Estimated by a model fitted to DFT

Within ML-r2SCAN meta-GGA, interstitial hafnium diffusion in fluorite-type calcium difluoride in Fm-3m, no. 225 (4+ charge state) is found to have a migration barrier of 2.97 eV. Interstitial tin diffusion in bulk 2H-tungsten(IV) selenide in P63/mmc, no. 194 (neutral charge state) was studied in estimated r2SCAN meta-GGA, where its migration barrier equals 1.37 eV. Zn migration by the interstitial mechanism in ZrSiO4 in I41/amd (zircon-type, charge 0) was studied in estimated HSE06 hybrid DFT, where its migration barrier equals 0.38 eV. Within ML-r2SCAN meta-GGA, interstitial phosphorus diffusion in 3C-carborundum in F-43m, no. 216 (1- charge state) is found to have a migration barrier of 1.59 eV. Interstitial chromium diffusion in monoclinic hafnium(IV) oxide in P21/c, no. 14 (1+ charge state) was studied in ML-estimated r2SCAN meta-GGA, where its migration barrier equals 2.9 eV. Interstitial ruthenium diffusion in zincblende gallium monophosphide in F-43m, no. 216 (neutral charge state) was studied in ML-predicted HSE06 hybrid DFT, where its migration barrier equals 1 eV. Within ML-r2SCAN meta-GGA, interstitial selenium diffusion in zincblende zinc monosulfide in F-43m, no. 216 (neutral charge state) is found to have a migration barrier of 0.8 eV. Within ML-r2SCAN meta-GGA, O migration by the vacancy mechanism in C in Fd-3m (diamond-cubic, on C's site, paired with a vacancy of C, charge +2) is found to have a migration barrier of 6.59 eV.